Calculated results with some random noise added

We ran approximate HSE06 on the F_O defect in HfZrO4 (Pc) (an ordered alloy) and found that its trap level Et − Ev (0/+) is 5.53 eV.
We ran approximate r2SCAN on interstitial zirconium diffusion in rhombohedral YOF (+2 charge state, unpaired electrons: 2) (remark: In r2SCAN the search met a form with two or more host atoms on other elements' sites, 4.4 eV under the path's top; If the spin changes on the way, to 0 unpaired electrons, the barrier in r2SCAN could be as low as 4.44 eV; If the spin changes on the way, to 0 unpaired electrons, the barrier in HSE06 could be as low as 4.43 eV) and found that its migration barrier in the (0 0 1) plane is 4.55 eV.
When interstitial boron diffusion in wurtzite GaN (+3 charge state) is calculated with approximate r2SCAN, the migration barrier in the (0 0 1) plane is 1.37 eV.
We ran approximate HSE06 on B_Si-P_Si in quartz (SiO2) (P3221) (remark: the host may rearrange around B_Si–P_Si(-2)) and found that its Eb for n-type limit, EF = Ec (energy released on pairing) is -0.04 eV.
We ran approximate HSE06 on Nb_Hf-Vac_O in baddeleyite-type HfO2 and found that its Eb for Nb_Hf′ + Vac_O′ ⇌ (Nb_Hf-Vac_O)′′ (energy released on pairing) is 0.34 eV.
When Ca_Al-Li_Al in 2H-AlN is calculated with approximate HSE06, the trap level Et − Ev (2-/0) is 1.38 eV.
We ran approximate r2SCAN on vacancy-assisted diffusion of substitutional platinum on aluminum sites in fcc Al and found that its E_mig for 3D diffusion is 1.67 eV.
When Si on Ga's site next to Si on Ga's site in CuAu-I ordered InGaAs2 (P-4m2) (an ordered alloy) is calculated with approximate HSE06 (remark: Si_Ga–Si_Ga(+2) can rearrange into a lower defect), the Eb for neutral pair from neutral constituents (energy released on pairing) is -0.21 eV.